Neural-network predictions for materials that may not exist

Crystal  Symmetry  Theory  E_form [eV atom⁻¹]
lithium magnesium cadmium phosphide Li2MgCdP2  I-42d, no. 122  ML-r²SCAN+rVV10  -0.70
indium manganese copper telluride In7MnCu8Te16  Cm, no. 8  ML-DFT (r2SCAN)  -0.32